Estimates for ideal, clean interfaces

{"formula": "tetragonal GeO2 (110) covered by Ti5Se4 (110)", "xc": "surrogate r²SCAN+rVV10", "remark": "this method failed a lab check: work of separation", "ideal work of separation [J m⁻²]": 1.1}
{"formula": "Mg2Ge (110) covered by SnO2 (110)", "xc": "surrogate r²SCAN+rVV10", "ideal work of separation [J m⁻²]": 1.7}
{"formula": "HfC (001)–Au (001) interface", "xc": "surrogate r²SCAN+rVV10", "remark": "this method has passed no lab check, and failed one on pairs that react", "ideal work of separation [J m⁻²]": 2}
{"formula": "NiCl2 (0001) covered by TmTl (111)", "xc": "surrogate r²SCAN+rVV10", "remark": "this method failed a lab check: work of separation", "ideal work of separation [J m⁻²]": 1}